Approximate values: calculated results with some random noise added.

If you need the complex binding energy for E$_{F}$ at the CBM (positive = bound) for a pair made of Cu substituting for Ga and a Ga antisite on the As site (Cu$_{\mathrm{Ga}}$–Ga$_{\mathrm{As}}$) in gallium(III) arsenide (GaAs) (remark: Cu_Ga–Ga_As can rearrange into a lower defect), approximate HSE06 hybrid DFT gives about -0.12 eV.
The approximate HSE06 hybrid DFT value of the complex binding energy for Hf$_{\mathrm{Si}}^{0}$ + N$_{\mathrm{O}}^{-1}$ ⇌ (Hf$_{\mathrm{Si}}$-N$_{\mathrm{O}}$)$^{-1}$ (positive = bound) for a pair made of Hf substituting for Si and N substituting for O (Hf$_{\mathrm{Si}}$–N$_{\mathrm{O}}$) in low quartz (silicon dioxide) is about -0.05 eV.
The approximate HSE06 hybrid DFT data give the complex binding energy for Al$_{\mathrm{Si}}^{+1}$ + Mg$_{\mathrm{Si}}^{+1}$ ⇌ (Al$_{\mathrm{Si}}$-Mg$_{\mathrm{Si}}$)$^{+2}$ (positive = bound) for a pair made of Al substituting for Si and Mg substituting for Si (Al$_{\mathrm{Si}}$–Mg$_{\mathrm{Si}}$) in α-quartz silicon dioxide (P3$_{2}$21, No. 154) (remark: the host may rearrange around Al_Si–Mg_Si(+2); the host may rearrange around Mg_Si(+1); a lower state of Mg_Si(+1) may be missing) as 2.23 eV.
The entry for a carbon–silicon divacancy (V$_{\mathrm{C}}$–V$_{\mathrm{Si}}$) in 3C-silicon carbide (F$\bar{4}$3m, No. 216) (remark: v_Si can rearrange into a lower defect) records the approximate r2SCAN meta-GGA complex binding energy for V$_{\mathrm{C}}^{+2}$ + V$_{\mathrm{Si}}^{-1}$ ⇌ (V$_{\mathrm{C}}$-V$_{\mathrm{Si}}$)$^{+1}$ (positive = bound) as about 2.6 eV.
For a pair made of Mg substituting for Al and an Al-site vacancy (Mg$_{\mathrm{Al}}$–V$_{\mathrm{Al}}$) in aluminum nitride (AlN) (remark: Mg_Al–v_Al can rearrange into a lower defect; v_Al can rearrange into a lower defect), approximate HSE06 hybrid DFT gives the complex binding energy for Mg$_{\mathrm{Al}}^{-1}$ + V$_{\mathrm{Al}}^{+1}$ ⇌ (Mg$_{\mathrm{Al}}$-V$_{\mathrm{Al}}$)$^{0}$ (positive = bound) as about 0.37 eV.
The complex binding energy for E$_{F}$ at the CBM (positive = bound) that approximate HSE06 hybrid DFT assigns to a pair made of Mg substituting for Ga and a Ga-site vacancy (Mg$_{\mathrm{Ga}}$–V$_{\mathrm{Ga}}$) in monoclinic gallia (remark: Mg_Ga–v_Ga(-4) may not be converged; Mg_Ga–v_Ga can rearrange into a lower defect; v_Ga can rearrange into a lower defect) is about -0.93 eV.
With approximate HSE06 hybrid DFT, the complex binding energy for E$_{F}$ at midgap (positive = bound) for C on O's site next to interstitial H in bixbyite In2O3 (Ia-3) (remark: the host may rearrange around C_O–H_i(+5); C_O–H_i(+5) may not be converged; C_O(+6) may not be converged) is about -1.37 eV.
Result for a pair made of C substituting for Si and the F interstitial (C$_{\mathrm{Si}}$–F$_{\mathrm{i}}$) in α-quartz silicon dioxide (remark: C_Si–F_i(+1) can rearrange into a lower defect; C_Si–F_i can rearrange into a lower defect; F_i(+1) can rearrange into a lower defect; F_i can rearrange into a lower defect), approximate HSE06 hybrid DFT level, complex binding energy for C$_{\mathrm{Si}}^{0}$ + F$_{\mathrm{i}}^{+1}$ ⇌ (C$_{\mathrm{Si}}$-F$_{\mathrm{i}}$)$^{+1}$ (positive = bound): 2.01 eV.
As for a pair made of Ca substituting for Ga and Fe substituting for Ga (Ca$_{\mathrm{Ga}}$–Fe$_{\mathrm{Ga}}$) in gallium(III) nitride (GaN), the complex binding energy for Ca$_{\mathrm{Ga}}^{+1}$ + Fe$_{\mathrm{Ga}}^{0}$ ⇌ (Ca$_{\mathrm{Ga}}$-Fe$_{\mathrm{Ga}}$)$^{+1}$ (positive = bound) with approximate HSE06 hybrid DFT comes out at 0.55 eV.
The approximate PBE0 value of the complex binding energy for La$_{\mathrm{Zr}}^{-1}$ + N$_{\mathrm{O}}^{+2}$ ⇌ (La$_{\mathrm{Zr}}$-N$_{\mathrm{O}}$)$^{+1}$ (positive = bound) for a pair made of La substituting for Zr and N substituting for O (La$_{\mathrm{Zr}}$–N$_{\mathrm{O}}$) in zirconium orthosilicate (ZrSiO$_{4}$) (I4$_{1}$/amd, No. 141) is about 0.89 eV.
For a pair made of C substituting for O and the Na interstitial (C$_{\mathrm{O}}$–Na$_{\mathrm{i}}$) in α-quartz silicon dioxide (P3$_{2}$21, No. 154) (remark: C_O–Na_i(+2) may not be converged), the approximate r2SCAN meta-GGA complex binding energy for C$_{\mathrm{O}}^{+1}$ + Na$_{\mathrm{i}}^{+1}$ ⇌ (C$_{\mathrm{O}}$-Na$_{\mathrm{i}}$)$^{+2}$ (positive = bound) is -0.14 eV.
